Estimates from a network trained on simulations for materials that may not exist.

[ML-r²SCAN with hybrid band edges] amorphous PTaO5 on SiGe (remark: a learned potential made the glass; this method failed a lab check): electron barrier = 1.44 eV
[ML-r2SCAN meta-GGA] Ba4Ta2O9 in P-6: mean electron mass = 1.21 electron masses
[ML-r2SCAN meta-GGA] KMgP in P4/nmm, (103) facet, from the bulk band edges: ionization potential = 3.28 eV
[ML-r2SCAN meta-GGA] Ag2Zn2B in Cmcm, (041) facet: surface energy = 0.91 J/m²
[ML-r²SCAN+rVV10] MgCdSn2Se4 in P42/mmc (remark: without LO-TO splitting): top optical phonon = 240 cm⁻¹
[ML-r²SCAN+rVV10] non-crystalline Si0.95Al0.05O1.775N0.134 (remark: a learned potential made the glass): density = 2.31 g/cm³
[an ML model of the study of a defect (r²SCAN, against HSE06's band edges, with one trapped carrier's self-interaction removed)] Rh2GeS5 in C2, interstitial O (remark: further charges may be stable): defect's formation energy in mid-gap, under the growth that favours it = 1.74 eV
[an ML model of a dielectric-dependent hybrid + SOC] β-In0.5Ga1.5O3/β-Al1.5In0.25Ga0.25O3 on β-Al0.25In0.5Ga1.25O3(010) (remark: this method failed a lab check): hole barrier from the first layer into the second = 0.20 eV
[ML-r2SCAN meta-GGA] SiO2/HfO2 (amorphous, oxide dipole layer with Sc/Nd = 50/50) (remark: a learned potential made the glass; this method failed a lab check; the HfO2 is largely crystalline): threshold shift = -0.377 V
[ML-r2SCAN meta-GGA] SrLa4Al4GaAs2 in Cmcm: plasma frequency = 2.00 eV
[ML-HSE06 hybrid DFT] KS2O3 in Cc, substitutional F impurity at the O site (remark: further charges may be stable): transition level above valence band (+1/0) = 2.19 eV
[ML-r2SCAN meta-GGA] RhAuAl2 in Amm2, neutral Rh vacancy, Rh-rich: defect formation energy = 2.14 eV
[ML-r2SCAN meta-GGA] SrLa2YCo in P4/mmm: plasma frequency = 2.81 eV
[ML-r²SCAN+rVV10] C4H6NiS6 in P21/c, neutral H vacancy, H-rich: defect formation energy = 1.54 eV
[ML-r²SCAN with HSE06 band edges] In14Sn7GeS9 in Cmcm, S-on-In antisite defect, in the growth that favours it most (remark: further charges may be stable): formation energy with Fermi level in mid gap = 2.46 eV
[ML-r2SCAN meta-GGA] Sc3InB in Pm-3m, (110) facet: work function = 2.80 eV
[ML-r²SCAN with HSE06 band edges] diamond (110)/ScCo interface (remark: this method failed a lab check): electron barrier = 4.22 eV
[ML-r²SCAN with HSE06 band edges] CaGa2O4 in Pna21, La on Ca's site, in the growth that favours it most (remark: further charges may be stable): formation energy with Fermi level in mid gap = -1.20 eV
[ML-r²SCAN with HSE06 band edges] CuBSe2 in Pna2_1, substitutional Zn impurity at the Cu site (remark: further charges may be stable): transition level above valence band (+1/0) = 2.00 eV
[ML-vdW-DF3-opt2] InGaGe2S2 in R-3m: predicted band gap = 0.21 eV
[ML-r²SCAN with HSE06 band edges] SrSO4 in I41/a, O vacancy, in the growth that favours it most (remark: further charges may be stable): formation energy with Fermi level in mid gap = 0.99 eV
[ML-r2SCAN meta-GGA] CsAlSeS in P2_1/c, (010) facet: surface energy = 0.11 J/m²
[ML-r²SCAN and r²SCAN+rVV10] SrBeSe2 in Pmn2_1: electronic permittivity = 5.24
[ML-r²SCAN+rVV10] Pb3Se2S in P6_3/mmc: hole mass = 0.177 m_e
[ML-r2SCAN meta-GGA] Ag3VTe4 in P-43m, (100) facet: ionization potential = 4.25 eV
[ML-r²SCAN+rVV10] non-crystalline 40.9La2O3–54TeO2–5.1Al2O3 (mol%) (remark: a learned potential made the glass): density = 5.74 g/cm³
[ML-r²SCAN with HSE06 band edges] β-Ga2O3 (010)/LaSe interface (remark: this method failed a lab check): electron barrier = 0.22 eV
[an ML model of the study of a defect (r²SCAN+rVV10, against HSE06's band edges)] SrAg2SiS4 in I222, interstitial Rh (remark: further charges may be stable): defect's formation energy in mid-gap, under the growth that favours it = 2.23 eV
[ML-r2SCAN meta-GGA] Zr2ScCo5Ni5 in Fmm2: energy of formation = -0.26 eV per atom
[ML-r²SCAN+rVV10] Na2O (110) (antifluorite type) with a Ni (001) overlayer (remark: this method failed a lab check): work of separation = 1.49 J/m²
[ML-r²SCAN+rVV10 with HSE06 band edges] monolayer Sb2Te3 on Pt3Sn(111) (remark: this method failed a lab check): electron barrier = -0.02 eV
[ML-r2SCAN meta-GGA] Y5CeZn4 in P4/mmm: bulk modulus = 55 GPa